These calculated values have been blurred a little, so none is exact

We ran approximate r2SCAN on Vac(Si)-mediated As(Si) diffusion in SiC (P63mc, hexagonal) (4H, +1 charge state) (remark: The program warned of excitonic_instability at the lowest form or on the highest hop, so an electronic state may not be the lowest; At the highest saddle the closed shell isn't the lowest electronic state; If the spin changes on the way, to 2 unpaired electrons, the barrier in r2SCAN could be as low as 5.51 eV) and found that its migration energy barrier E_mig (for transport at least along [1 2 0]) is 6.51 eV. When F on O's site next to interstitial O in hexagonal La2O3 (P-3m1) is calculated with approximate HSE06 (remark: the host may rearrange around F_O–O_i(-3)), the binding energy Eb ((F(O)-O(i))^3- formed from F(O)^- + O(i)^2-, > 0 is attractive) is 1.44 eV. When Vac(Ta)-mediated Mg(Ta) diffusion in TaC (Fm-3m, cubic) (rock-salt) is calculated with approximate r2SCAN (remark: The lowest form has the vacancy as far from the guest as the definition allows, so they may repel, and be kept together only by the definition), the 3D migration energy barrier Em is 5.15 eV. When the complex formed by a substitutional nitrogen impurity at the oxygen site and a substitutional germanium impurity at the aluminum site in α-Al2O3 (R-3c, rhombohedral) is calculated with approximate HSE06, the binding energy Eb ((Ge(Al)-N(O))^2+ formed from Ge(Al)^+ + N(O)^+, > 0 is attractive) is -0.02 eV. We ran approximate HSE06 on interstitial H next to interstitial O in beta-Ga2O3 (C2/m) and found that its (+/−) thermodynamic transition level above the valence band edge is 2.46 eV. We ran approximate HSE06 on Al on Y's site next to Hf on Y's site in cubic Y2O3 (Ia-3) and found that its (+/0) thermodynamic transition level above the valence band edge is 4.94 eV. When Ta on Hf's site next to Zr on Hf's site in HfO2 (Pca21) is calculated with approximate HSE06, the binding energy Eb ((Ta(Hf)-Zr(Hf))^- formed from Ta(Hf)^- + Zr(Hf)^0, > 0 is attractive) is 0 eV. We ran approximate HSE06 on the complex formed by a substitutional sodium impurity at the magnesium site and a substitutional lithium impurity at the magnesium site in MgO and found that its binding energy Eb ((Li(Mg)-Na(Mg))^2- formed from Li(Mg)^- + Na(Mg)^-, > 0 is attractive) is -0.2 eV. We ran approximate r2SCAN on Vac(Ti)-mediated Pd(Ti) diffusion in TiN and found that its 3D migration energy barrier Em is 3.02 eV. When Fe on Ga's site next to P on N's site in wurtzite GaN (P63mc) is calculated with approximate HSE06, the binding energy Eb ((Fe(Ga)-P(N))^+ formed from Fe(Ga)^0 + P(N)^+, > 0 is attractive) is 0.78 eV. We ran approximate HSE06 on Sr on Zr's site next to interstitial H in monoclinic ZrO2 (P21/c) (remark: the host may rearrange around Sr_Zr–H_i(+2); a lower state of Sr_Zr–H_i(+2) may be missing; the host may rearrange around Sr_Zr–H_i(+1)) and found that its (2+/+) thermodynamic transition level above the valence band edge is 0.67 eV. When Al on Si's site next to N on O's site in HfSiO4 (I41/amd) is calculated with approximate HSE06 (remark: Al_Si–N_O(+6) has rearranged away from the named sites; Al_Si–N_O(+6) may not be converged; N_O(+5) may not be converged; the host may rearrange around N_O(+5)), the binding energy Eb ((Al(Si)-N(O))^6+ formed from Al(Si)^+ + N(O)^5+, > 0 is attractive) is 4.77 eV. When the complex formed by a substitutional phosphorus impurity at the silicon site and a substitutional fluorine impurity at the oxygen site in sinoite (Si2N2O) is calculated with approximate HSE06 (remark: the host may rearrange around F_O(0)), the binding energy Eb ((F(O)-P(Si))^+ formed from F(O)^0 + P(Si)^+, > 0 is attractive) is 1.69 eV. We ran approximate HSE06 on the complex formed by a substitutional strontium impurity at the lanthanum site and a substitutional nitrogen impurity at the oxygen site in rhombohedral AlLaO3 (remark: the host may rearrange around N_O–Sr_La(+1)) and found that its (2+/+) thermodynamic transition level above the valence band edge is 1.27 eV. When the complex formed by a zinc vacancy defect and a substitutional tin impurity at the zinc site in ZnO is calculated with approximate HSE06, the (+/0) thermodynamic transition level above the valence band edge is 0.29 eV. We ran approximate r2SCAN on potassium hopping between interstitial positions in ordered Si0.5Ge0.5 (F-43m, cubic) (ordered zinc-blende, +1 charge state) and found that its 3D migration energy barrier Em is 1.42 eV.